Machine-learning estimates, not calculations

Pm-3m ScPt3(100) on P63mc BeO(11-20) / ML-predicted r²SCAN+rVV10 (remark: this method failed a lab check: work of separation) / work of separation: 1 J/m²
Im-3m cesium(110)/R-3c gallium fluoride (10-14) interface / ML-predicted r²SCAN+rVV10 (remark: this method failed a lab check: work of separation) / work of separation: 1.4 J/m²
Pm-3m TbMg(110)/Cmcm tantalum(V) nitride (001) interface / ML-predicted r²SCAN+rVV10 (remark: this method failed a lab check: work of separation) / work of separation: 2.7 J/m²
P4/mbm Ta3B2(110)/P6/mmm LaGa2(10-12) interface / ML-predicted r²SCAN+rVV10 / work of separation: 3.1 J/m²
F-43m zinc sulfide (110)/Immm CsS(011) interface / ML-predicted r²SCAN+rVV10 / work of separation: 0.2 J/m²
P4/nmm zirconium silicon selenide (001)/F-43m NiMnSb(100) interface / ML-predicted r²SCAN+rVV10 / work of separation: 1.3 J/m²
I4/mmm Y2BiO2(001)/Fm-3m potassium selenide (111) interface / ML-predicted r²SCAN+rVV10 (remark: this method failed a lab check: work of separation) / work of separation: 0.3 J/m²
Pm-3m YZn(100)/I4/mmm Rb2HgO2(001) interface / ML-predicted r²SCAN+rVV10 (remark: this method failed a lab check: work of separation) / work of separation: 0.6 J/m²
P4132 Mo3Al2C(110)/C2/m magnesium metavanadate (001) interface / ML-predicted r²SCAN+rVV10 (remark: this method failed a lab check: work of separation) / work of separation: 2 J/m²
Pnnm Zr2Se(010)/P21/c lanthanum vanadate (010) interface / ML-predicted r²SCAN+rVV10 (remark: this method failed a lab check: work of separation) / work of separation: 1.5 J/m²
Pm-3m nickel monoaluminide (110)/I-42d copper indium diselenide (110) interface / ML-predicted r²SCAN+rVV10 (remark: this method failed a lab check: work of separation) / work of separation: 1.3 J/m²
Fm-3m iridium(111)/Cmcm yttrium monosilicide (111) interface / ML-predicted r²SCAN+rVV10 / work of separation: 4.1 J/m²
Fm-3m iridium(110)/P63/mmc molybdenum disulfide (0001) interface / ML-predicted r²SCAN+rVV10 (remark: this method failed a lab check: work of separation) / work of separation: 2 J/m²
P-6m2 LiPd(0001)/I-42m copper zinc germanium sulfide (001) interface / ML-predicted r²SCAN+rVV10 (remark: this method failed a lab check: work of separation) / work of separation: 2 J/m²
I4/mmm molybdenum disilicide (001)/Fm-3m magnesium silicide (111) interface / ML-predicted r²SCAN+rVV10 (remark: this method failed a lab check: work of separation) / work of separation: 1.4 J/m²
I41md niobium arsenide (103)/I41md niobium phosphide (001) interface / ML-predicted r²SCAN+rVV10 / work of separation: 3.6 J/m²
I4/mmm indium(101)/Pmmn copper monotelluride (001) interface / ML-predicted r²SCAN+rVV10 / work of separation: 0.4 J/m²
P63/mcm Sc5Si3(10-10)/Fddd SrN6(011) interface / ML-predicted r²SCAN+rVV10 (remark: this method failed a lab check: work of separation) / work of separation: 1.4 J/m²
P4/mmm CoPt(101)/P63/mmc zirconium(0001) interface / ML-predicted r²SCAN+rVV10 / work of separation: 4.9 J/m²
Pm-3m LiTl(100)/I4/mmm titanium hydride (112) interface / ML-predicted r²SCAN+rVV10 / work of separation: 1.3 J/m²
I4/mmm Gd2BiO2(001) on P-3m1 BaMg2As2(0001) / ML-predicted r²SCAN+rVV10 (remark: this method failed a lab check: work of separation) / work of separation: 1.2 J/m²
P4132 Ta3Al2C(100)/I4/mmm indium(110) interface / ML-predicted r²SCAN+rVV10 / work of separation: 2.5 J/m²
P4/nmm PaAs2(001)/C2/m Sr2Ru3O10(10-1) interface / ML-predicted r²SCAN+rVV10 / work of separation: 3.5 J/m²
Fm-3m lithium bromide (100)/P-4m2 HgCdTe2(100) [zincblende (110)] interface / ML-predicted r²SCAN+rVV10 / work of separation: 0.2 J/m²